Estimated by a model fitted to DFT

rutile SnO2 (P42/mnm), Mg_Sn substitution beside an Al atom occupying a Sn site by ML-HSE06 -> charge-conserving binding energy for Al_Sn(-1) + Mg_Sn(-2) → Al_Sn–Mg_Sn(-3) -0.74 eV
orthorhombic Si2N2O, S on the O sublattice paired with a single Sc atom replacing Si at nearest-neighbour distance by estimated HSE06 -> binding energy (attraction positive) for S_O(0) + Sc_Si(0) → S_O–Sc_Si(0) 1.51 eV
La2O3, +1 state of I atom at an interstitial site, hexagonal by surrogate r2SCAN -> migration barrier 1.01 eV
zinc-blende GaSb (F-43m), Cl_Sb-Lu_Ga complex by ML-estimated HSE06 -> binding energy (positive if they attract) (between neutral defects) 0.73 eV
4H-SiC, P-on-C substitution next to the C monovacancy by surrogate HSE06 -> pair binding energy at total charge +1 0.73 eV
β-Ga2O3, nearest-neighbour configuration of interstitial K and substitutional F on the O site by estimated HSE06 -> binding energy (positive if they attract) (F_O(+1) + K_i(+1) → F_O–K_i(+2)) -0.36 eV
Y3Al5O12 (Ia-3d), migration of interstitial iron, garnet, charge 0 by estimated HSE06 -> activation energy for migration 0.46 eV
GaAs (F-43m), migration of interstitial Sn, zinc-blende, charge +1 by ML-predicted r2SCAN -> energy barrier for diffusion (excluding formation) 1.07 eV
molybdenite (MoS2) (P63/mmc), Re on the Mo sublattice paired with a single Si atom replacing Mo at nearest-neighbour distance by estimated HSE06 -> binding energy (positive if they attract) (Re_Mo(+1) + Si_Mo(-1) → Re_Mo–Si_Mo(0)) 0.39 eV
wurtzite GaN (P63mc), Na_Ga-O_N pair by ML-predicted HSE06 (remark: shallow levels aren't counted) -> transition level above valence band (0/-1) 0.69 eV
Cu2O (Pn-3m), interstitially diffusing As, q = -1, cuprite by ML-HSE06 -> hopping barrier for long-range diffusion 0.73 eV
diamond cubic Si, Na interstitial and interstitial C side by side by ML-HSE06 (remark: shallow levels aren't counted) -> transition level above valence band (0/-1) 1.09 eV
ZnTe (F-43m), single S atom replacing Te with one C atom in place of a host Zn atom as its nearest neighbour by ML-HSE06 -> pair binding energy at total charge 0 0.47 eV
diamond-cubic Ge (Fd-3m), N_Ge-Fe_i complex by estimated HSE06 -> binding energy (positive if they attract) (Fermi level at the conduction band's bottom) 1.13 eV
monoclinic HfO2, nearest-neighbour pair of a single B atom replacing Hf and a single Sc atom replacing Hf by ML-HSE06 (remark: shallow levels aren't counted) -> ε(-2/-3) above the valence band maximum 5.4 eV
wurtzite ZnO, In_Zn substitutional defect immediately neighbouring an interstitial Zn atom by ML-estimated HSE06 (remark: shallow levels aren't counted) -> transition level above valence band (+3/+1) 2.22 eV
monoclinic ZrO2, cadmium on the zirconium site next to an extra, interstitial potassium atom by ML-predicted HSE06 -> E_B (neutral) 4.69 eV
zinc-blende CdTe, complex of Si in place of one Te atom and a Cr interstitial by surrogate HSE06 -> binding energy for all-neutral constituents 1.61 eV
α-quartz SiO2, B on Si's site next to P on O's site by ML-estimated HSE06 (remark: shallow levels aren't counted) -> -1/-2 level, VBM-referenced 5.84 eV
zinc-blende InP (F-43m), P_In-Cu_i pair by ML-predicted HSE06 (remark: shallow levels aren't counted) -> +3/+1 level, VBM-referenced 0.39 eV
bixbyite In2O3, Sc on In's site next to interstitial Cr by ML-estimated HSE06 (remark: shallow levels aren't counted) -> +2/+1 charge-state transition energy above the VBM 2.17 eV
zinc-blende BAs, C on B's site next to W on B's site by ML-HSE06 -> complex binding energy, C_B(+1) + W_B(+1) → C_B–W_B(+2) -0.03 eV
YF3, interstitially diffusing Ge carrying total charge +4, orthorhombic by estimated HSE06 -> migration barrier 2.05 eV
wurtzite AlN, 0 state of interstitial Sb atoms by ML-r2SCAN -> kinetic barrier to long-range diffusion 1.35 eV